Rough figures, taken from calculations and perturbed at random.

Evaluating the binding energy (positive if they attract) (between neutral defects) for B on Al's site next to Ga on Al's site in wurtzite AlN (P63mc) with approximate HSE06 gives about -0.14 eV.
Approximate HSE06 binding energy (positive if they attract) (between neutral defects) for the (Cl_{O} + Va_{O}) complex in zincite (zinc oxide): -0.4 eV.
Approximate HSE06 puts the binding energy (positive if they attract) (between neutral defects) for the (Ca_{Hf} + Cu_{i}) complex in monoclinic hafnia (P2_1/c, #14) (remark: the host may rearrange around Ca_Hf(0)) at about 6.83 eV.
Using approximate HSE06, we find that the binding energy (positive if they attract) (between neutral defects) for the (Va_{Si} + F_{i}) complex in diamond cubic silicon is about 3.10 eV.
Approximate HSE06 predicts the binding energy (positive if they attract) (between neutral defects) for the (N_{O} + Sc_{Mg}) complex in rock-salt magnesium oxide to be about 4.30 eV.
